Machine-learning estimates, not calculations

diamond-cubic Ge, complex of a B_Ge substitution and a N interstitial | surrogate HSE06 | binding energy for E_F pinned at mid-gap: 0.97 eV
InGaZnO4 [P2/m], Ba_Zn-Ca_In pair, an ordered alloy | ML-estimated HSE06 | neutral-state association energy: 0.53 eV
HfO2 [Pca21], K on Hf's site next to interstitial Cu | estimated HSE06 | binding energy for E_F pinned at the host's own trapped hole's level: -0.48 eV
monoclinic ZrO2 [P21/c], nearest-neighbor pair of a copper interstitial and a Cl_O substitution | ML-predicted HSE06 | energy gain upon Cl_O(+1) + Cu_i(+2) → Cl_O–Cu_i(+3): -0.13 eV